* CaUCl6 (C2/c): ML-r2SCAN+rVV10 valence-band separation Ev1 − Ev2 within the VBM spin channel 0.004 eV
* N13H10TlO5S (P-1): ML-r2SCAN+SOC linear-in-k valence-band spin-splitting parameter 0.0000 eV Å